We note that Ti0.8Cr0.2B1.97 has an ML-estimated elastic constant c13 of 140 GPa.